Estimates for ideal, clean interfaces

crystal  theory  remark  result
Fd-3m NdMg2(110) on P6222 CrSi2(10-10)  estimated r2SCAN+rVV10  this method failed a lab check: work of separation  interface separation energy 3.11 J m-2
OsO2(101) (rutile type)/Y(0001) interface  estimated r2SCAN+rVV10  this method has passed no lab check, and failed one on pairs that react  work of interfacial separation per unit area 4.68 J m-2
trigonal BaMg2Bi2(0001)/trigonal GaAsO4(0001)  estimated r2SCAN+rVV10  -  interface separation energy 2.09 J m-2
cubic Ta(110)/cubic CsAu(100)  estimated r2SCAN+rVV10  this method failed a lab check: work of separation  interface separation energy 1.56 J m-2
NiSi(011) (MnP type)/Pt(111) interface  estimated r2SCAN+rVV10  this method has passed no lab check, and failed one on pairs that react  work of interfacial separation per unit area 4.05 J m-2
cubic Fe(100)/rhombohedral Al2O3(11-23)  estimated r2SCAN+rVV10  this method failed a lab check: work of separation  interface separation energy 1.58 J m-2
P6/mmm YCo5(11-21) on Fm-3m Rh(111)  estimated r2SCAN+rVV10  -  interface separation energy 4.32 J m-2
cubic PaAs(100)/cubic InP(110)  estimated r2SCAN+rVV10  this method failed a lab check: work of separation  interface separation energy 1.33 J m-2
hexagonal Cr2AlC(0001)/trigonal AgScSe2(10-12)  estimated r2SCAN+rVV10  this method failed a lab check: work of separation  interface separation energy 2.4 J m-2
cubic SmRh(100)/cubic TmTl(110)  estimated r2SCAN+rVV10  -  interface separation energy 3.11 J m-2
orthorhombic Sc2Te3(001)/cubic AlAs(110)  estimated r2SCAN+rVV10  -  interface separation energy 1.1 J m-2
cubic Co(110)/cubic KMgF3(110)  estimated r2SCAN+rVV10  this method failed a lab check: work of separation  interface separation energy 0.51 J m-2